README: all listed values are machine-learned estimates of what the stated method would give and should not be cited as calculations or measurements. Some random noise has been added.

In ML-estimated r2SCAN+rVV10, the relaxed separation energy per unit area associated with an overlayer of W(110) on rock salt-type HfN(110) with C impurities at 8.1e14 cm⁻² at the buried interface (remark: this method has passed no lab check, and failed one on pairs that react) is about 4.14 J/m².
The ML-estimated r2SCAN+rVV10 functional places the film-substrate work of separation (including relaxation, with the impurity remaining on the surface where it is more stable) for an overlayer of In(101) on TiSi-ended Mn5Si3-type Ti5Si3(10-11) with N at a coverage of 1.42 ML at the buried interface (remark: this method has passed no lab check, and failed one on pairs that react) at 1.21 J/m².
With exchange and correlation described by ML-estimated r2SCAN+rVV10, the relaxed film-substrate work of separation for Cd(0001) on B-ended aluminium diboride-type HfB2(0001) with C at a coverage of 3/4 ML trapped beneath the film (remark: this method has passed no lab check, and failed one on pairs that react) is 1.0 J/m2.
The ML-estimated r2SCAN+rVV10 work of separation for a layer of Sc(0001) on a substrate of CrB-type VB(101) with F at a coverage of 0.29 ML sandwiched between them (remark: this method has passed no lab check, and failed one on pairs that react) is 3.4 J/m2.
Result for an overlayer of Ag(111) on Al-ended 211 MAX-type Ti2AlC(0001) with a sheet density of 1.2e15 S atoms per cm² at the buried interface (remark: this method has passed no lab check, and failed one on pairs that react), ML-estimated r2SCAN+rVV10 level, separation energy per unit area (after relaxation, impurity kept on the side that minimizes the energy): 0.9 J/m2.
Method: ML-estimated r2SCAN; property: impurity-modified work of separation; structure: a film of Zn(0001) on rutile-type TiO2(110) with N at a coverage of 0.54 ML at the interface (remark: not checked against measurements); value: 0.0 J/m².
